Estimates, from a fitted model

Columns: ML-estimated melting point [K]; ML-estimated polycrystalline shear modulus [GPa]; ML-estimated highest zone-centre phonon frequency [cm-1]; ML-estimated Young modulus [GPa]; ML-estimated formation enthalpy [eV/atom]
Ni2Sn = 1326 50 250 140 -0.23
CsEuBr4 = 865 6.3 180 16 -2.07
NaGaF4 = 960 23 610 59 -3.01
Nd₁₂SiO₂₀ = 2317 54 730 140 -3.71
SrY₂Si₂S₈ = 1434 26 550 67 -1.71
GaSi2Os2 (I4/mmm) = 1876 110 480 280 -0.39
Ce-Sn compound CeSn₂ = 1514 33 170 90 -0.68
cobalt metastannate = 1900 72 670 190 -1.69
NbW2 = 3091 100 300 270 0.00
La₆MoO₁₂ (lanthanum molybdenum oxide) (R-3) = 2167 53 730 150 -3.45
MnY2O4 = 2156 59 630 150 -3.40
Rb₂Sn₄RuI₁₃ (rubidium tin ruthenium iodide) = 601 6.3 190 16 -0.65
BAu = 1212 50 840 130 0.19
Sr2ZnIr2O7 = 1648 48 690 130 -1.87
HoNiO (holmium nickel oxide) = 1948 61 450 160 -2.06